Output of a DFT surrogate for known or invented materials (not calculations).

ML-HSE06 gives Mo on the As site in tetragonal MgAs2 (I4_122) (remark: further charges may be stable) a transition level ε(0/+) measured from the VBM of 0.74 eV.

ML-r²SCAN with HSE06 band edges predicts that F on the O site in rhombohedral ScBO3 (R-3c) (remark: further charges may be stable) has a transition level ε(0/+) measured from the VBM of 5.48 eV.

ML-DD-RSH-CAM predicts that an O vacancy in rhombohedral CaPd(BO3)2 (R-3) (remark: further charges may be stable) has a transition level ε(0/+) measured from the VBM of 2.73 eV.

ML-r²SCAN with HSE06 band edges gives Br on the O site in orthorhombic BaTi2O5 (Pnma) (remark: further charges may be stable) a transition level ε(0/+) measured from the VBM of 3.88 eV.